Calculated results with some random noise added

4H-SiC, V_C defect next to Si at a site normally held by C
functional: approximate HSE06
remark: Si_C–v_C can rearrange into a lower defect
charge-conserving binding energy for Si_C(0) + v_C(0) → Si_C–v_C(0): 1.52 eV